ML-DFT (r2SCAN) predicts that In4Ti4Y12SbC3N8 (space group No. 111) has an unscreened plasma energy of the conduction electrons of 2.25 eV.
ML-DFT (r2SCAN) gives V2PbBaO8 (space group No. 12) an n-type DOS effective mass of 2.9 m0.
ML-DFT (r2SCAN) predicts that GeZn2Ga (space group No. 123) has an elastic stiffness constant C13 of 54 GPa.
ML-DFT (r2SCAN) predicts that Ru3Fe5TiY (space group No. 166) has a bulk modulus divided by modulus of rigidity of 2.54.